Surrogate-model predictions

| Compound | Functional | Remark | Result |
|---|---|---|---|
| TbPO4(100) covered by cubic HfO2(111) | ML-estimated r²SCAN+rVV10 | - | ideal work of separation (W_sep) 1.39 J/m2 |
| NiSi2(110) covered by fcc Co(111) | ML-estimated r²SCAN+rVV10 | - | ideal work of separation (W_sep) 3.82 J/m2 |
| Tl(0001) on NiSi2(110) (fluorite structure) | ML-estimated r²SCAN+rVV10 | this method has passed no lab check, and failed one on pairs that react | separation work 1.22 J/m2 |
| P-421c Pd4Se(110) on I41/amd Sn(100) | ML-estimated r²SCAN+rVV10 | - | ideal work of separation (W_sep) 3.01 J/m2 |
| Bi2Te3(0001) covered by PrBr3(10-10) | ML-estimated r²SCAN+rVV10 | - | ideal work of separation (W_sep) 0.2 J/m2 |
| Zr(10-11) covered by ScSb(100) | ML-estimated r²SCAN+rVV10 | - | ideal work of separation (W_sep) 2.52 J/m2 |
| P6/mmm YB2(10-10) on P42/mnm MgF2(110) | ML-estimated r²SCAN+rVV10 | this method failed a lab check: work of separation | ideal work of separation (W_sep) 1.52 J/m2 |
| NbAu2(11-20) covered by PtTe(0001) | ML-estimated r²SCAN+rVV10 | - | ideal work of separation (W_sep) 1.68 J/m2 |
| PdCoO2(01-15) covered by Fe(100) | ML-estimated r²SCAN+rVV10 | - | ideal work of separation (W_sep) 3.13 J/m2 |
| PtCoO2(0001) covered by Fe3O4(100) | ML-estimated r²SCAN+rVV10 | - | ideal work of separation (W_sep) 3.35 J/m2 |
| Pt(111) covered by TbAs(100) | ML-estimated r²SCAN+rVV10 | - | ideal work of separation (W_sep) 2.89 J/m2 |
| Imm2 Cu2GeTe3(121) on Fddd RuAl2(111) | ML-estimated r²SCAN+rVV10 | this method failed a lab check: work of separation | ideal work of separation (W_sep) 1.7 J/m2 |
| Zr2Ni(101) covered by Ta2N(10-10) | ML-estimated r²SCAN+rVV10 | - | ideal work of separation (W_sep) 4.39 J/m2 |
| ZrSi2(010) covered by Mg(0001) | ML-estimated r²SCAN+rVV10 | - | ideal work of separation (W_sep) 2.2 J/m2 |
| IrO2(110) covered by AuSn(10-10) | ML-estimated r²SCAN+rVV10 | - | ideal work of separation (W_sep) 1.63 J/m2 |
| NiAl(110)/zircon-structured HfSiO4(100) | ML-estimated r²SCAN+rVV10 | this method failed a lab check: a work of adhesion's change between two substrates | separation work 0.82 J/m2 |